compound; symmetry; system; method; remark; result
MnSiB; I4mm; -; ML-r2SCAN, quasi-harmonic to first order; -; mean linear thermal expansion coefficient at room temperature from r2SCAN 7 ppm/K
BiIn4Sb3O16; P-1; -; ML-r2SCAN and HSE06; -; total (electronic + ionic) dielectric constant 14
Fm-3m RuN(100) with a F-43m ScPdSb(110) overlayer; -; -; ML-r2SCAN+rVV10; this method failed a lab check; work of separation 2.2 J m⁻²
Hf20.4Sr10.2W4.6O64.8 glass; -; -; ML-r2SCAN+rVV10; a learned potential made the glass; Young's modulus of elasticity 89 GPa
Al2AsSb; I-42d; As-on-Al antisite, in the growth that favours it most; ML-r2SCAN+rVV10 with HSE06 band edges; further charges may be stable; defect formation energy E^f for a mid-gap Fermi level 2.3 eV
BeSnN2; C2/m; -; ML-r2SCAN meta-GGA; -; predicted electronic band gap 1.8 eV
TlFeO2; P2_1; -; ML-r2SCAN meta-GGA; -; bulk elastic modulus 31 GPa
KSrMnO4; P2_12_12_1; -; ML-r2SCAN+U; -; predicted electronic band gap 2.1 eV